Approximate values from a learned model for possibly hypothetical materials:

ML-r2SCAN+rVV10 predicts that Ir(111) on V2C(111) (ζ-Fe2N structure) (remark: this method failed a lab check) has a work of separation W_sep of 4.52 J/m2.
ML-r2SCAN+rVV10 predicts that a-(Ta₂O₅)₀.₃₇₅(La₂O₃)₀.₂₉₂(BaO)₀.₃₃₃ (remark: a learned potential made the glass) has a mass density of 6.86 g/cm³.
ML-r2SCAN+rVV10 predicts that bilayer GeAs2S4 (remark: this method failed a lab check) has an ideal work of separation of 0.302 J/m2.
ML-r2SCAN with hybrid band edges gives the 4H-SiC–amorphous Ge₀.₈Ho₀.₂O₁.₉ interface (remark: a learned potential made the glass; this method failed a lab check; 4f levels left out) a conduction band offset of Ge₀.₈Ho₀.₂O₁.₉ with respect to 4H-SiC of 0.03 eV.
ML-r2SCAN+rVV10 predicts that amorphous Si69Zr23N8 oxide (remark: a learned potential made the glass) has an elastic modulus (E) of 70 GPa.
ML-r2SCAN predicts that CdVS3Cl (space group Pnma) (remark: without LO-TO splitting) has a highest Γ-point phonon frequency of 477 cm-1.
ML-r2SCAN+rVV10 predicts that a Tl(0001) coating on LaInO₃(001) (remark: this method failed a lab check) has a work of separation W_sep of 0.71 J/m2.
ML-r2SCAN+rVV10 gives tetragonal Mo₁₀P₄SrTi₃₆ (space group P4/mmm) a ΔE_f of -0.26 eV per atom.